formula  space group  case  functional  remark  result
ZrRuGa2  P21/m  Zr and Ru on each other's sites, charge: 0  ML-r2SCAN  -  antisite pair formation energy (nearby sites) 1.79 eV
Cd₂GeSiN₄  Pmn2₁  Al interstitial (Alᵢ)  an ML model of the study of a defect (r²SCAN, against HSE06's band edges)  further charges may be stable  energy of formation of the defect with the Fermi energy at the gap centre, in the growth limit that favours it 3.82 eV
MoIr contact to c-BN(001)  -  -  ML-r2SCAN  -  energy per unit interface area 4.30 J/m^2
AgB₂InS₅  C2/m  -  ML-HSE06  -  estimated band gap 2.33 eV
Na₃TiP₃O₉N  P1  at 300 K  ML-r²SCAN+U  -  lattice contribution to thermal conductivity in the isotopically pure limit 1.63 W m-1 K-1
KNaO  P4/nmm  neutral K vacancy defect (Vac(K)), K-rich  ML-r2SCAN  -  ΔEf 2.25 eV
ScSn₂ contact to 6H-SiC(0001)  -  -  ML-r²SCAN with HSE06 band edges  this method failed a lab check  Schottky barrier height for electrons 1.00 eV
Y6VO12  R-3  neutral Y vacancy, Y-rich  ML-r2SCAN  -  ΔEf 12.08 eV
TiAl on Si(110)  -  -  ML-r2SCAN  -  energy per unit interface area 0.24 J/m^2
a-GaSbSe (atomic ratio Ga:Sb:Se = 5:3:92)  -  -  ML-r²SCAN+D3  a learned potential made the glass  formation energy E_f 0.01 eV/atom
a-Sn–Zr–In–O (15 at.% Sn, 14.3 at.% Zr, 4.8 at.% In and 65.9 at.% O)  -  -  ML-r²SCAN+rVV10  a learned potential made the glass  E 129 GPa
crystalline V₃TaN₄/a-Al₂O₃ interface  -  -  ML-r2SCAN  a learned potential made the glass  unrelaxed work of adhesion 1.36 J/m^2
a-SiBPN (atomic ratio Si:B:P:N = 30:22:28:20, 2.461 g/cm3)  -  -  ML-r²SCAN+rVV10  a learned potential made the glass  ΔEf -0.22 eV/atom
a-SiO₂/(B,Na)Ox/a-HfO₂ (B:Na = 50:50 in the interlayer)  -  -  ML-r2SCAN  a learned potential made the glass; this method failed a lab check; the HfO2 is largely crystalline  shift in threshold voltage -1.098 V
V₅Si₃ contact to AlP(110)  -  -  ML-r2SCAN  -  energy per unit interface area 1.67 J/m^2
Y₃AgN  Imma  neutral N vacancy defect (Vac(N)), N-rich  ML-r2SCAN  -  ΔEf 4.24 eV
CsIn₃S₅  C2/c  -  ML-r²SCAN+rVV10  -  estimated band gap 2.17 eV
Fd-3m TiW(111) [bcc (111)] on I41/a BaAu2O4(112)  -  -  ML-r²SCAN+rVV10  this method failed a lab check  ideal work of separation 6.55 J/m^2
In8As7P  F-43m  interstitial Y  ML-r²SCAN+rVV10 with HSE06 band edges  further charges may be stable  (+/0) level relative to the valence band maximum 0.48 eV
Ca in the Ti matrix (T = 600 K)  -  -  ML-r2SCAN  -  intergranular segregation free energy -0.32 eV
CrTiTaO₆  Pc  -  ML-r²SCAN+U  -  bulk elastic modulus 226 GPa
Cs₅K₃BaNp₂S₁₀  P1̄  temperature: 300  ML-r2SCAN  -  isotope-pure κph at T = 300 K, averaged over directions (BTE, r2SCAN) 0.62 W m-1 K-1
Rb₃Ga₁₃P₁₀  R3̄  -  ML-PBEsol  -  formation energy per atom -0.37 eV/atom
InGaAs₂(100) [zincblende (110)]/MgS(100)  -  -  ML-r²SCAN+rVV10 with HSE06 band edges  -  valence band offset (InGaAs₂ relative to MgS) 1.54 eV